A fitted model's guesses for possibly hypothetical materials.

ML-HSE06 + spin-orbit coupling gives the GaSb0.5As0.5/Ge interface, strained to InP (001) (remark: this method failed a lab check) a valence band offset ΔE_v (positive if lower in the second layer) of -0.30 eV.

ML-HSE06 + spin-orbit coupling predicts that the Ga0.3125In0.6875As/AlAs interface, strained to In0.25Al0.75As (001) (remark: this method failed a lab check) has a valence band offset ΔE_v (positive if lower in the second layer) of 0.63 eV.

ML-HSE06 + spin-orbit coupling predicts that the Ge/In0.625Ga0.375As0.8125P0.1875 interface, strained to InAs0.4375P0.5625 (110) (remark: this method failed a lab check) has a valence band offset ΔE_v (positive if lower in the second layer) of 0.68 eV.

ML-HSE06 + spin-orbit coupling gives the Cd0.8125Zn0.1875Se/In0.6875Ga0.3125As0.125Sb0.875 interface, strained to InAs (001) (remark: this method failed a lab check) a valence band offset ΔE_v (positive if lower in the second layer) of -1.53 eV.

ML-HSE06 + spin-orbit coupling gives the In0.25Al0.6875Ga0.0625N/Al0.625In0.375N interface, strained to GaN (0001) (remark: this method failed a lab check) a valence band offset ΔE_v (positive if lower in the second layer) of -0.23 eV.

ML-HSE06 + spin-orbit coupling predicts that the Ga0.5In0.5Sb/Al0.625In0.375Sb interface, strained to InP (001) (remark: this method failed a lab check) has a valence band offset ΔE_v (positive if lower in the second layer) of 0.32 eV.

ML-HSE06 + spin-orbit coupling gives Zn0.375Mg0.625Se0.375Te0.625/AlP on In0.25Ga0.75Sb(110) (remark: this method failed a lab check) a valence band offset ΔE_v (positive if lower in the second layer) of -0.41 eV.

ML-HSE06 + spin-orbit coupling predicts that the Ga0.125In0.875As/In0.5625Al0.375Ga0.0625As0.75P0.25 interface, strained to In0.9375Ga0.0625P (001) (remark: this method failed a lab check) has a valence band offset ΔE_v (positive if lower in the second layer) of 0.41 eV.